Formula, Method, Estimated smallest valence-to-conduction band separation at the same k-point [eV]
marcasite NaO2, ML-r2SCAN, 0.8